# Output of a DFT surrogate for real and hypothetical materials (not calculations)

When Fe3Sc2Si in P63/mmc is calculated with ML-DFT (PBEsol), the resistivity at 300 K is 66 μΩ cm.

When a neutral vacant Fe site (Va_Fe) in Al2FeNi in Fm-3m (iron chemical potential at its upper limit) is calculated with ML-r2SCAN meta-GGA, the formation energy is 0.33 eV.

We ran ML-r2SCAN meta-GGA on the (100) surface of LiTeO2(NO3) in Pbcn and found that its surface energy is 0.23 J/m2.

We ran ML-HSE06 with spin–orbit coupling on InP/Al0.3125Ga0.6875As0.9375Sb0.0625 on a (001) InP substrate (remark: this method failed a lab check) and found that its hole barrier from the first layer into the second is -0.51 eV.